# Values estimated by a neural network for materials that may not exist (not simulated directly)

| Formula | Symmetry | Case | Functional | Remark | Result |
|---|---|---|---|---|---|
| Ca3Ir on amorphous HfO2 | - | - | ML-r²SCAN | a learned potential made the glass | unrelaxed work of separation 2.68 J m⁻² |
| Cu₃Cs₄Cl₁₀ | No. 139 | - | ML-r²SCAN+U | - | predicted band gap 0.00 eV |
| monolayer BiOCl on AuIn2(111) | - | - | ML-r²SCAN+rVV10 | - | unrelaxed work of separation W_sep 0.27 J m⁻² |
| amorphous Si53B31Al16 oxynitride with 50% N | - | - | ML-r²SCAN+rVV10 | a learned potential made the glass | elastic modulus 137 GPa |
| PtTe–1L-ZrNCl interface | - | - | ML-r²SCAN+rVV10 | - | unrelaxed work of separation W_sep 0.23 J m⁻² |
| rhombohedral AgInO₂(011̄2) with a cubic NaCl(110) overlayer | - | - | ML-r²SCAN+rVV10 with HSE06 band edges | - | ΔEv (film relative to the substrate) -2.00 eV |
| cubic CuI(100)/cubic SrTiO₃(100) junction | - | - | ML-r²SCAN+rVV10 | this method failed a lab check | W_sep 0.57 J m⁻² |
| amorphous SiO₂/HfO₂ stack with an oxide layer whose cations are 75% polonium and 25% aluminum | - | - | ML-r²SCAN | a learned potential made the glass; this method failed a lab check; the HfO2 is largely crystalline | threshold voltage shift -0.754 V |
| BaMgPb | P4/nmm | (001) surface | ML-r²SCAN+rVV10 | - | workfunction 1.79 eV |
| VAu₂/Ga₂AsP(110) interface | - | - | ML-r²SCAN | - | γ_int 0.81 J m⁻² |
| Cs2V4O9 | P42/m | - | ML-r²SCAN+U | without LO-TO splitting | highest Γ-point phonon frequency 1026 1/cm |
| Sn₂C | No. 63 | - | ML-r²SCAN | - | predicted band gap 0.00 eV |
| Ga₄Sr₅Ba | No. 25 | - | ML-r²SCAN | - | bare plasma frequency ωpl 2.16 eV |
| alpha-Cr₂Ti(311) surface | - | - | ML-r²SCAN | - | workfunction 3.96 eV |
| Ta(110)/ScN(001) | - | - | ML-r²SCAN+rVV10 with HSE06 band edges | - | Schottky barrier Φn -0.46 eV |
| Nb(110)/Na₂O(110) | - | - | ML-r²SCAN+rVV10 | this method failed a lab check | W_sep 1.67 J m⁻² |